Estimated by a model fitted to DFT

At the ML-HSE06 level, a nearest-neighbor pair of Fe replacing an Al atom and F at an O site in alpha-Al2O3 (space group R-3c) shows a charge-neutral pair binding energy of 4.64 eV.

At the surrogate r2SCAN level, interstitial manganese diffusion in HfZrO4 (space group Pc) (ordered ferroelectric, charge +2) shows a diffusion barrier of 2.42 eV.

At the ML-HSE06 level, an Ag_Hf substitution paired with a missing O atom in monoclinic HfO2 (space group P21/c) shows a binding energy of the pair in charge state +2 of 1.11 eV.

At the estimated HSE06 level, Be substituting for Sn and Sb occupying one Sn site side by side in rutile SnO2 shows a binding energy for all-neutral constituents of 2.43 eV.

At the surrogate r2SCAN level, Cr in interstitial configuration, q = +3 in fluorite CaF2 shows a hopping barrier for long-range diffusion of 2.13 eV.

According to ML-HSE06, the Si monovacancy immediately neighbouring the K interstitial in α-quartz SiO2 has a binding energy of the complex formed via v_Si(-2) + K_i(+1) → v_Si–K_i(-1) of 4.57 eV.

According to ML-r2SCAN, substitutional S on the O sublattice diffusing with a O vacancy in charge state 0 in Sc2O3 (bixbyite) has a migration barrier of 3.13 eV.

According to ML-estimated HSE06, the first-neighbour pair formed by the Ta_La substitutional defect and a single P atom replacing O in A-type La2O3 (remark: shallow levels aren't counted) has a ε(+5/+3) referenced to the valence band edge of 2.17 eV.

At the estimated r2SCAN level, the Fe interstitial with charge +1 in orthorhombic YF3 shows a migration barrier of 1.06 eV.

According to surrogate HSE06, Ag on In's site next to Mn on In's site in cubic In2O3 (remark: shallow levels aren't counted) has a +1/0 ionization level above the VBM of 0.79 eV.

According to ML-HSE06, the I_O substitutional defect directly beside an interstitial O atom in monoclinic ZrO2 (space group P21/c) (remark: shallow levels aren't counted) has a CBM-referenced depth of ε(+1/-1) of 2.98 eV.

At the surrogate HSE06 level, the Al-on-Si substitution adjacent to one Mg atom in place of a host C atom in 4H-SiC (space group P63mc) shows a binding energy (positive if they attract) (Al_Si(0) + Mg_C(+2) → Al_Si–Mg_C(+2)) of 1.77 eV.

According to ML-estimated HSE06, one P atom in place of a host O atom as a nearest neighbour of the Fe-on-Si substitution in orthorhombic Si2N2O (remark: shallow levels aren't counted) has a +3/+2 ionization level above the VBM of 0.44 eV.

According to surrogate HSE06, a nearest-neighbor pair of a zirconium atom occupying a silicon site and an aluminum atom occupying a silicon site in β-Si3N4 (space group P63/m) (remark: shallow levels aren't counted) has a 0/-1 level relative to the VBM of 0.69 eV.

At the surrogate r2SCAN level, Sn migration by the interstitial mechanism in TiO2 (space group P42/mnm) (rutile, charge +2) shows an activation energy for migration of 1.41 eV.

At the surrogate r2SCAN level, Ni_int^+2 in ZnS (zinc-blende) shows a migration barrier of 0.73 eV.